ML estimates for materials that may not exist.

| Formula | Space group | Case | Functional | Remark | Result |
|---|---|---|---|---|---|
| I4/mmm Ba2SnO4(001) on Fdd2 Au2O3(110) | - | - | ML-r²SCAN+rVV10 | this method failed a lab check | work per unit area to separate the interface into two free surfaces 1.5 J/m^2 |
| CsGd2TlTe2O2 | P1 | neutral Tl vacancy, Tl-rich | ML-r²SCAN+rVV10 | - | E_f 1.2 eV |
| glassy SiAlLaON (21.9 at.% Si, 12.3 at.% Al, 4.2 at.% La, 48.1 at.% O and 13.6 at.% N) | - | - | an ML model of a learned potential | - | mass density ρm 3.2 g/cm³ |
| rhombohedral Sc2AlCrS6 | R3 | H interstitial | an ML model of the study of a defect (r²SCAN, against HSE06's band edges) | further charges may be stable | defect formation energy for a midgap Fermi level, minimized over the allowed atomic chemical potentials 1.2 eV |